Values estimated by a neural network:

| formula | space group | method | Debye sound velocity v_D [km s⁻¹] |
|---|---|---|---|
| CaCd₂ | No. 74 | ML-DFT-r2SCAN | 1.98 |
| NiIn₂SbS₆ | No. 146 | ML-DFT-r2SCAN | 2.64 |
| TlCuH₃ | No. 65 | ML-DFT-r2SCAN | 1.54 |
| Mg₁₁Zn₂₄SnO₃₆ | No. 42 | ML-DFT-r2SCAN | 3.45 |
| La₁₄Al₂V₈In₆W | No. 156 | ML-DFT-r2SCAN | 2.18 |
| BaIn₂O₂ | No. 139 | ML-r2SCAN+rVV10 | 2.25 |
| Ca₂MnNi₃Sb₄ | No. 115 | ML-DFT-r2SCAN | 2.39 |
| Ba2MnPt3Ta4 | P-4m2 | ML-DFT-r2SCAN | 2.00 |
| CaMgAg4Zn2 | R-3m | ML-DFT-r2SCAN | 1.92 |
| ThMg₂ | No. 194 | ML-DFT-r2SCAN | 2.37 |
| Zr₃NiRu₃Si₂ | No. 189 | ML-DFT-r2SCAN | 3.98 |
| C11H16P2S6Zn | P1 | ML-r2SCAN+rVV10 | 2.01 |
| Zr₅In₃Co₂Ag₅Pd₅ | No. 66 | ML-DFT-r2SCAN | 2.52 |
| Ag₉Ge₂Sb | No. 123 | ML-DFT-r2SCAN | 1.63 |
| RbBaHf6N9 | C2 | ML-DFT-r2SCAN | 3.10 |
| Na3Li6Sb2PO9 | P42/mmc | ML-DFT-r2SCAN | 3.81 |